Approximate values: calculated results with some random noise added.

We report the approximate HSE06 hybrid DFT valence band offset (InAs less GaSb) for the interface of InAs grown on (001) GaSb as about -0.41 eV.
Modelling the GaAs/Ge(110) heterointerface with approximate r2SCAN meta-GGA, one finds that the valence band offset (GaAs less Ge) is about -0.35 eV.
With the approximate r2SCAN meta-GGA functional, the valence band offset (In0.5Ga0.5As less InP) for the interface of In0.5Ga0.5As grown on (001) InP works out to 0.4 eV.
If you need the valence band offset (In0.5Al0.5As less InP) for the interface of In0.5Al0.5As on InP(001), approximate HSE06 hybrid DFT gives 0.27 eV.
For the Si0.5Ge0.5/Si(111) heterointerface (remark: the alloy is an ordered stand-in), the approximate HSE06 hybrid DFT valence band offset (Si0.5Ge0.5 less Si) is 0.55 eV.
The predicted valence band offset (Si0.5Ge0.5 less Si) for the Si0.5Ge0.5/Si(001) heterointerface (remark: the alloy is an ordered stand-in), using approximate r2SCAN meta-GGA, is about 0.32 eV.
For a system consisting of the Si0.75Ge0.25/Si(001) heterointerface (remark: the alloy is an ordered stand-in), the approximate HSE06 hybrid DFT valence band offset (Si0.75Ge0.25 less Si) is 0.26 eV.
If you need the valence band offset (In0.25Ga0.75N less GaN) for the interface of In0.25Ga0.75N grown on (0001) GaN, approximate HSE06 hybrid DFT gives about 0.24 eV.
Evaluating the valence band offset (AlN less GaN) for the interface of AlN grown on (0001) GaN with approximate HSE06 hybrid DFT gives about -0.3 eV.
Note on the interface of Si on Si0.75Ge0.25(001) (remark: the alloy is an ordered stand-in): valence band offset (Si less Si0.75Ge0.25) with approximate r2SCAN meta-GGA is about -0.1 eV.
With approximate HSE06 hybrid DFT, the valence band offset (GaP less Si) for the GaP/Si(001) heterointerface is about -0.73 eV.
The approximate HSE06 hybrid DFT functional places the valence band offset (Al0.25Ga0.75N less GaN) for the interface of Al0.25Ga0.75N grown on (0001) GaN at -0.15 eV.
